## Zr–Y–Mg metallic glass (63 at.% Zr, 21 at.% Y and 16 at.% Mg)
ML-DFT-r2SCAN results
remark: a learned potential made the glass; the modulus is about 15% above a fully relaxed glass's
Young's modulus: 54 GPa

## amorphous gallium strontium aluminum oxide (Sr/(Ga+Sr+Al) = 0.47, Al/(Ga+Sr+Al) = 0.04)
ML-DFT-r2SCAN results
remark: a learned potential made the glass
estimated electronic band gap taking tail states into account: 3.4 eV

## K2PaTaO6 [No. 225]
ML-DFT-HSE06 results
estimated electronic band gap: 4.9 eV

## a-SiN (atomic ratio Si:N = 59:41, 2.540 g/cm3)
ML-r2SCAN+rVV10 results
remark: a learned potential made the glass
Young's modulus: 170 GPa

## Ca3Ga5Ru4O13 [No. 182]
ML-DFT-r2SCAN results
unscreened plasma frequency: 1.1 eV

## InCd(AsO2)3 [I-42d], interstitial In
ML-DD-RSH-CAM results
remark: further charges may be stable
donor level (1+/0) above E_v: 3.1 eV

## amorphous Al48Si34Ta18 oxynitride with 21% N
an ML model of a learned potential results
density ρ: 3.9 g/cc

## Ce2TaS6 [No. 25]
ML-DFT-r2SCAN results
ΔH_f: -1.8 eV atom⁻¹

## HfZrCN [No. 160], (11-20)-oriented surface
ML-r2SCAN+rVV10 results
γ_surf: 2.7 J/m²

## largely disordered Ni3Hf on amorphous Al2O3 with 7 O/nm² between them
ML-DFT-r2SCAN results
remark: a learned potential made the glass
rigid work of separation: 3.1 J/m²

## K2CuVSe4 [No. 70], neutral v_Cu, Cu-rich
ML-r2SCAN+rVV10 results
defect formation energy: 1.4 eV

## Ba2HfAlZn5Au5 [No. 123]
ML-DFT-r2SCAN results
unscreened plasma frequency: 4.1 eV

## Ga2Au2CN [No. 164], (0001)-oriented surface
ML-DFT-r2SCAN results
r2SCAN-calculated fluorine adsorption energy ΔE_F: 0.6 eV

## In(101)/1L-MoSSe (Se side down) junction
ML-r2SCAN+rVV10 with HSE06 band edges results
remark: this method failed a lab check
Schottky barrier Φ_n: 0.5 eV

## P63/mmc MgMoN2(0001) on Cmcm TiSi2(001), fit 2
ML-r2SCAN+rVV10 results
remark: this method failed a lab check
ideal work of separation (W_sep): 1.8 J/m²

## Cs2BaCl4 [No. 55]
ML-DFT-HSE06 results
estimated electronic band gap: 6.2 eV

## Zn2GaPS2 [No. 36], migration of the gallium interstitial, ion charge: 2, path: the easiest
ML-r2SCAN+rVV10 on a learned potential's paths results
migration energy barrier: 0.7 eV

## Ba3Ga4Ge4 [No. 12], (10-1)-oriented surface
ML-DFT-r2SCAN results
r2SCAN-calculated sulfur adsorption energy ΔE_S: -1.8 eV

## a-HfZrON (37.2 at.% Hf, 3.7 at.% Zr, 14.2 at.% O and 45 at.% N)
ML-r2SCAN with HSE06's shift results
remark: a learned potential made the glass; this method failed a lab check
estimated E_g (Tauc): 2.8 eV

## Ta4Mo [No. 87]
ML-DFT-r2SCAN results
modulus of elasticity in shear: 70 GPa

## C11H11N3O3 [No. 4]
ML-r2SCAN+rVV10 results
hole mass: 9 m_0

## HgIn4As4Se [R3m], interstitial Ni, in the growth that favours it most
ML-r2SCAN+rVV10 with HSE06 band edges results
remark: further charges may be stable
formation energy (E_F = E_g/2): 1.5 eV

## AlGaN2(0001) contacted by VPt
ML-DFT-r2SCAN results
interface energy per unit area: 1.2 J/m²

## Lu(0001)/Bi2Te3(0001) junction, lattice match 2
ML-r2SCAN+rVV10 results
remark: this method failed a lab check
ideal work of separation (W_sep): 2.0 J/m²

## Dy2S3 [Cc], (010) surface, from the bulk band edges
ML-DFT-HSE06 results
remark: 4f levels left out
valence band maximum below the vacuum level: 5.9 eV

## Ca5Bi7Rh6Au2 [I4/mmm]
ML-r2SCAN+rVV10 results
unscreened plasma frequency: 3.1 eV

## erbium niobate (ErNbO4) [No. 190], (0001)-oriented surface
ML-DFT-r2SCAN results
γ_surf: 1.1 J/m²

## Fd-3m SrPd2(111) on Fm-3m BaF2(111)
ML-r2SCAN+rVV10 results
remark: this method failed a lab check
ideal work of separation (W_sep): 0.7 J/m²

## Cu3Au(111)/1L-ZrSe2 junction
ML-r2SCAN+rVV10 with HSE06 band edges results
remark: this method failed a lab check
Schottky barrier Φ_n: 0.2 eV

## InGaP2(001) contacted by CaAu5
ML-r2SCAN with HSE06 band edges results
remark: this method failed a lab check
Schottky barrier Φ_n: 0.7 eV

## MgTi23O40 [Cm]
ML-DFT-HSE06 results
estimated electronic band gap: 1.2 eV

## YCu5(10-10)/Tm2O2S(0001) junction
ML-r2SCAN+rVV10 results
remark: this method failed a lab check
ideal work of separation (W_sep): 1.3 J/m²